Calculated results with some random noise added

* monoclinic hafnia [P2₁/c], Ca–H complex (Ca_Hf–Hᵢ): approximate HSE06 (remark: the host may rearrange around Ca_Hf–H_i(+1)) (+/-) charge transition level above the VBM 0.53 eV